ML-r2SCAN+rVV10 with HSE06 band edges gives N on the Te site (NTe) in ZnGa2Te4 (space group I-4) (remark: further charges may be stable) a (1-/0) defect level above the top of the valence band of 0.13 eV. ML-r2SCAN predicts that an amorphous SiO2/HfO2 stack with an oxide layer whose cations are 75% cesium and 25% neodymium (remark: a learned potential made the glass; this method failed a lab check; the HfO2 is largely crystalline) has a gate threshold voltage shift of -1.832 V. ML-HSE06 predicts that amorphous Si78Y22 oxynitride with 34% N (remark: a learned potential made the glass) has an estimated bandgap with tail states of 4.56 eV. ML-r2SCAN predicts that an amorphous SiO2/HfO2 stack with an oxide layer whose cations are 75% thallium and 25% molybdenum (remark: a learned potential made the glass; this method failed a lab check; the HfO2 is largely crystalline) has a gate threshold voltage shift of -1.003 V. ML-r2SCAN, from the Fermi surface gives Gd4ScTa4N9 (space group R3m) an average Drude plasma frequency of 2.61 eV. ML-r2SCAN with hybrid band edges predicts that 4H-SiC covered by Ta0.8P0.2O1.7 (remark: a learned potential made the glass; this method failed a lab check) has a ΔE_c (Ta0.8P0.2O1.7 minus 4H-SiC) of 0.53 eV. ML-r2SCAN+rVV10 with HSE06 band edges predicts that P63/mmc Zn(0001) on I41/a SrZnF4(001) (remark: this method failed a lab check) has an n-type barrier height of 1.46 eV. ML-r2SCAN+rVV10 gives a (101)-oriented Tm3Te4 surface (space group C2/m) a vacuum work function of 3.65 eV. ML-r2SCAN gives LiIrGa (space group P63/mmc) a shear modulus G of 62 GPa. ML-r2SCAN gives SrScVO4F2 (space group Cc) an effective mass of a hole (m*_h) of 4.1 m_0. ML-r2SCAN+rVV10 predicts that Sn2SeS (space group P21/m) has an effective mass of a hole (m*_h) of 0.42 m_0. ML-r2SCAN gives a (010)-oriented BaMnW2O2N4 surface (space group Pc) an E_vac − E_VBM of 3.72 eV. ML-r2SCAN gives GaPtPuO6 (space group Imm2) an effective mass of a hole (m*_h) of 3.4 m_0. ML-r2SCAN+rVV10 predicts that amorphous Hf53Si19Ta17In11 oxide (remark: a learned potential made the glass) has a material density of 7.52 g/cm^3. ML-r2SCAN gives ZnSn2Cl6 (space group P-1) an average electron effective mass of 0.99 m_0. ML-r2SCAN+rVV10 predicts that a (102)-oriented NaTl4In5Se10 surface (space group I4/mcm) has a specific surface energy of 0.42 J/m2.